* Sc2Fe7Si2N6 (space group P6/mmm): ML-DFT-r2SCAN elastic tensor component C44 90.5 GPa
* LaCu2As (space group No. 74): ML-DFT-r2SCAN unscreened plasma energy (minimum over polarisation directions) 1.80 eV
* Nb4Al2CP (space group P-3m1): ML-DFT-r2SCAN worst-axis ρ_0λ 48.5 ×10⁻¹⁶ Ω m²
* YTa2Al12CrPt5 (space group No. 55): ML-DFT-r2SCAN wavelength at the reflectance minimum 489 nm